Estimated by a model fitted to DFT

We ran ML-predicted r2SCAN on migration of the iodine interstitial in yttrium(III) oxide (space group #206) (bixbyite, charge state +1) and found that its migration barrier is 1.26 eV.

When the C_O–Hᵢ pair in alpha-stannous oxide (space group #129) is calculated with ML-HSE06, the binding energy (positive if they attract) (between neutral defects) is 0.61 eV.

We ran ML-HSE06 on the Ca_Ga–Te_O pair in β-gallia (space group #12) and found that its binding energy (positive if they attract) (Ca_Ga(-1) + Te_O(0) → Ca_Ga–Te_O(-1)) is 0.06 eV.

We ran estimated HSE06 on the Fe_Ga–Mo_Ga pair in wurtzite gallium(III) nitride (space group #186) and found that its binding energy (positive if they attract) (Fe_Ga(0) + Mo_Ga(+1) → Fe_Ga–Mo_Ga(+1)) is 0.18 eV.

We ran estimated HSE06 on migration of the cadmium interstitial in yttrium aluminum garnet (space group #230) (garnet, charge state +2) and found that its migration barrier is 0.66 eV.

When the Cᵢ–Feᵢ pair in 4H-carborundum is calculated with ML-predicted HSE06, the binding energy (positive if they attract) (Fermi level at mid-gap) is 1.76 eV.

When the C_Hf–In_Hf pair in ordered Hf₀.₅Zr₀.₅O₂ (space group #7) (ordered arrangement of the alloy atoms) is calculated with ML-estimated HSE06 (remark: shallow levels aren't counted), the transition level above valence band (-3/-5) is 5.08 eV.

We ran ML-estimated HSE06 on the Be_Si–Mnᵢ pair in hafnon (hafnium orthosilicate) (remark: shallow levels aren't counted) and found that its transition level above valence band (+1/0) is 2.78 eV.